Estimates for ideal, clean interfaces

Pm-3m TbHg(110) on P-31c Ti6O(10-10)
functional: ML-r²SCAN+rVV10
W_sep: 2.96 J/m2

Fm-3m TaC(100) on R-3m TlSbTe2(0001)
functional: ML-r²SCAN+rVV10
remark: this method failed a lab check: work of separation
W_sep: 0.49 J/m2

W (100) [Im-3m] on La10Si8O3 (10-10) [P6/mmm]
functional: ML-r²SCAN+rVV10
W_sep: 3.85 J/m2

R32 Ni3S2(10-11) on Cmc21 Cs2Se3(010)
functional: ML-r²SCAN+rVV10
remark: this method failed a lab check: work of separation
W_sep: 0.64 J/m2

Ta2B (001) [I4/mcm] on Ni3Sn4 (001) [C2/m]
functional: ML-r²SCAN+rVV10
W_sep: 3.73 J/m2

BaSnO3 (100) [Pm-3m] on ZnGa2Te4 (100) [I-4]
functional: ML-r²SCAN+rVV10
W_sep: 0.41 J/m2

TiN(001) on SrO-ended SrTiO3(001) (cubic perovskite structure)
functional: ML-r²SCAN+rVV10
remark: this method failed a lab check: a work of adhesion's change between two substrates
W_sep: 0.79 J/m2

MoP2 (010) [Cmc21] on Ru2B3 (10-12) [P63/mmc]
functional: ML-r²SCAN+rVV10
W_sep: 2.5 J/m2